Values estimated by a neural network for possibly hypothetical materials (not simulated directly):

crystal; functional; interface energy per unit area [J m-2]
Au3In on a H-terminated diamond (100) substrate; ML-r²SCAN; 0.6
Zr3Cu4Si2 on a ZnSe (001) substrate; ML-r²SCAN; 0.1
TaAl3 on a Ga2AsP (001) substrate; ML-r²SCAN; 1.1
PdCu3 on AlN(10-10); ML-r²SCAN; 2.2
MoNi3 on a GaP (100) substrate; ML-r²SCAN; 0.6
HfGe on a GaN (000-1) substrate; ML-r²SCAN; 0.5
ScCo on an O-terminated diamond (110) substrate; ML-r²SCAN; -3.8
TiN on a Si (100) substrate, with Ge segregated at the interface; ML-r²SCAN; 1.9
RuO2 on CdSe(10-10); ML-r²SCAN; 0.3
Ti5Ge3 on InP(001); ML-r²SCAN; 0.0
NbN on a Ge (100) substrate; ML-r²SCAN; 0.8
ScAs on an AlGaSb2 (001) substrate; ML-r²SCAN; 0.9
HfB2 on Ga2AsP(001); ML-r²SCAN; 1.7
Pt3In on a Cd2SeTe (001) substrate; ML-r²SCAN; 0.7
Rh2P on a CdS (0001) substrate; ML-r²SCAN; 1.1
NbPt2 on an InP (110) substrate; ML-r²SCAN; 0.8
YZn12 on a β-Ga2O3 (010) substrate; ML-r²SCAN; 0.6
Y2In on AlP(001); ML-r²SCAN; -0.7
MnSi on an InGaAs2 (110) substrate; ML-r²SCAN; 2.1
PtBi2 on a BAs (001) substrate; ML-r²SCAN; 0.7
TiAl2 on an AlN (10-10) substrate; ML-r²SCAN; 2.1
Nb3Au on a Ge (111) substrate; ML-r²SCAN; 0.4
RuB2 on an InAs (110) substrate; ML-r²SCAN; 1.4
Ta2C on an AlGaSb2 (110) substrate; ML-r²SCAN; 1.4